CsAgRh2F8 [P4/mbm, No. 127]; ML-DFT (r2SCAN); electronic polarizability α_e 18.9 Å³ per formula unit
BaMnF4 (barium manganese fluoride) [I41/a, No. 88]; ML-hybrid DFT (HSE06); electronic polarizability α_e 6.9 Å³ per formula unit
Pb3Mn3(TeO6)(AsO4)2 [P321, No. 150]; ML-hybrid DFT (HSE06); electronic polarizability α_e 38.3 Å³ per formula unit
NbZn7B4O18F2 [R-3, No. 148]; ML-hybrid DFT (HSE06); electronic polarizability α_e 36.1 Å³ per formula unit
Ag3NbSe3S [R3m]; ML-r2SCAN and r2SCAN+rVV10; electronic polarizability α_e 32.3 Å³ per formula unit
CsInF4 [Pbcm]; ML-hybrid DFT (HSE06); electronic polarizability α_e 7.3 Å³ per formula unit
CuNaTeO6 [P42nm, No. 102]; ML-r2SCAN+U and HSE06; electronic polarizability α_e 14.4 Å³ per formula unit
Sr3NaV2O8 [P-3m1]; ML-hybrid DFT (HSE06); electronic polarizability α_e 22.9 Å³ per formula unit
MgS2 [Pa-3]; ML-DFT (r2SCAN); electronic polarizability α_e 7.5 Å³ per formula unit
Cu2CrInO4 [P-3m1, No. 164]; ML-DFT (r2SCAN); electronic polarizability α_e 14.1 Å³ per formula unit
KP(SO4)2 [R-3, No. 148]; ML-r2SCAN+U and HSE06; electronic polarizability α_e 12.7 Å³ per formula unit
Ag2SnSe2Te [Cmc21, No. 36]; ML-r2SCAN and r2SCAN+rVV10; electronic polarizability α_e 31.7 Å³ per formula unit
Ta2Ni2AlSb [I-42d]; ML-DFT (r2SCAN); electronic polarizability α_e 21.9 Å³ per formula unit
Tl3TaO4 [I-43m, No. 217]; ML-r2SCAN and r2SCAN+rVV10; electronic polarizability α_e 22.0 Å³ per formula unit
K2Nb3O5Cl7 [P63mc, No. 186]; ML-PBEsol+U; electronic polarizability α_e 44.2 Å³ per formula unit
BiNi2BP2O10 [P21/m, No. 11]; ML-r2SCAN+U and HSE06; electronic polarizability α_e 18.6 Å³ per formula unit
Y2MnGaO6 [P21/c, No. 14]; ML-hybrid DFT (HSE06); electronic polarizability α_e 14.1 Å³ per formula unit
NaFe3(SeO4)2(OH)6 [R-3m, No. 166]; ML-r2SCAN+U and HSE06; electronic polarizability α_e 27.6 Å³ per formula unit
SrPuO3 [I4/mcm]; ML-hybrid DFT (HSE06); electronic polarizability α_e 9.6 Å³ per formula unit
Ba7SrW2Br14O35 [P-4, No. 81]; ML-DFT (r2SCAN); electronic polarizability α_e 79 Å³ per formula unit
CsSbB2O6 [Cc]; ML-DFT (r2SCAN); electronic polarizability α_e 12.7 Å³ per formula unit
Ba2CuNbO6 [Fm-3m, No. 225]; ML-r2SCAN+U and HSE06; electronic polarizability α_e 21.6 Å³ per formula unit
Ca4Hf5N8O2 [C2/c, No. 15]; ML-hybrid DFT (HSE06); electronic polarizability α_e 36.7 Å³ per formula unit
Mg4PoSi2S7 [P2/c, No. 13]; ML-r2SCAN and PBEsol+U; electronic polarizability α_e 45.8 Å³ per formula unit